Output of a DFT surrogate (not first-principles results):

| formula | symmetry | case | method | result |
|---|---|---|---|---|
| Fe3MgC | R-3m | neutral C vacancy, C-rich | ML-r2SCAN | ΔEf 0.9 eV |
| Cd1 F7 Li3 Mn1 | Cc | - | ML-r2SCAN+U and HSE06 | electronic contribution to the dielectric constant 2.1 |